Compound & Method & Remark & ΔEf [eV atom⁻¹] \\
\hline
amorphous Zr49Lu46Cu5 oxide & ML-r2SCAN+rVV10 & a learned potential made the glass & -3.7 \\
amorphous La0.63Si0.32W0.05O1.24N0.33 & ML-r2SCAN+rVV10 & a learned potential made the glass & -3.1 \\
amorphous Fe56Y29P15 & ML-DFT-r2SCAN & a learned potential made the glass & -0.2 \\
amorphous (SnO2)0.549(In2O3)0.22(ZnO)0.232 & ML-r2SCAN+rVV10 & a learned potential made the glass & -1.7 \\
amorphous Pd57Ti35Hf8 oxide & ML-r2SCAN+rVV10 & a learned potential made the glass & -2.1 \\
amorphous Hf61Si26Ti9Ta4 oxide & ML-r2SCAN+rVV10 & a learned potential made the glass & -3.4 \\
amorphous Hf13Se87 & ML-r2SCAN+rVV10 & a learned potential made the glass & -0.3 \\
amorphous B18C82 (mass density 3.274 g cm⁻³) & ML-r2SCAN+rVV10 & a learned potential made the glass & 0.6 \\
amorphous Ge19Te40Se41 & ML-r2SCAN+rVV10 & a learned potential made the glass & 0.0 \\
amorphous (HfO2)0.601(In2O3)0.266(Y2O3)0.133 & ML-r2SCAN+rVV10 & a learned potential made the glass & -3.1 \\
amorphous As33Sb26Te15S26 & ML-r2SCAN+rVV10 & a learned potential made the glass & 0.0 \\
amorphous Fe63Ta9B28 & ML-DFT-r2SCAN & a learned potential made the glass & 0.0 \\
amorphous Fe58B25Ni9W8 & ML-DFT-r2SCAN & a learned potential made the glass & 0.0 \\
amorphous (Al2O3)0.333(SrO)0.4(MgO)0.267 & ML-r2SCAN+rVV10 & a learned potential made the glass & -3.2 \\
amorphous Ta61Si19B20 & ML-DFT-r2SCAN & a learned potential made the glass & -0.3 \\
amorphous (In2O3)0.684(SnO2)0.291(Ga2O3)0.026 & ML-r2SCAN+rVV10 & a learned potential made the glass & -1.8 \\
amorphous (SnO2)0.601(Al2O3)0.21(In2O3)0.189 & ML-r2SCAN+rVV10 & a learned potential made the glass & -2.2 \\
amorphous (TiO2)0.73(BaO)0.27 & ML-r2SCAN+rVV10 & a learned potential made the glass & -3.4 \\
amorphous Ge76Te24 & ML-DFT-r2SCAN & a learned potential made the glass & 0.2 \\
amorphous (ZnO)0.694(SnO2)0.194(WO3)0.092(In2O3)0.02 & ML-r2SCAN+rVV10 & a learned potential made the glass & -1.7 \\
amorphous (Ta2O5)0.54(Al2O3)0.46 & ML-r2SCAN+rVV10 & a learned potential made the glass & -3.1 \\
amorphous Si32N38H30 (at.%, mass density 2.607 g cm⁻³) & ML-r2SCAN+rVV10 & a learned potential made the glass & -0.7 \\
amorphous (HfO2)0.527(SiO2)0.398(La2O3)0.075 & ML-r2SCAN+rVV10 & a learned potential made the glass & -3.5 \\
amorphous Si0.88P0.12O0.946N0.743 & ML-r2SCAN+rVV10 & a learned potential made the glass & -2.0 \\
amorphous (ZnO)0.596(MgO)0.234(La2O3)0.088(Ga2O3)0.082 & ML-r2SCAN+rVV10 & a learned potential made the glass & -2.2 \\
amorphous Ti40W36Ta24 & ML-DFT-r2SCAN & a learned potential made the glass & 0.2 \\
amorphous Ti61Ta34La5 oxide & ML-r2SCAN+rVV10 & a learned potential made the glass & -3.2 \\
amorphous Co49Zr25Si6P20 & ML-DFT-r2SCAN & a learned potential made the glass & -0.6 \\
amorphous (HfO2)0.58(SiO2)0.284(Al2O3)0.136 & ML-r2SCAN+rVV10 & a learned potential made the glass & -3.4 \\
amorphous (Nb2O5)0.504(SiO2)0.496 & ML-r2SCAN+rVV10 & a learned potential made the glass & -2.9 \\
amorphous Ge32Sb32Se36 & ML-r2SCAN+rVV10 & a learned potential made the glass & 0.0 \\
amorphous Ge0.81Sr0.19O1.316N0.329 & ML-r2SCAN+rVV10 & a learned potential made the glass & -1.7 \\